Properties predicted by machine learning for known or invented materials (not simulated directly).

crystal, functional, remark, electron barrier [eV]
Ta2C(01-11) (P-3m1) on top of MgAl2Se4(0001) (R-3m), ML-r²SCAN+rVV10 with HSE06 band edges, this method failed a lab check, 0.18
Pt(100) (Fm-3m) on top of Sr4As2O(001) (I4/mmm), ML-r²SCAN+rVV10 with HSE06 band edges, this method failed a lab check, 0.48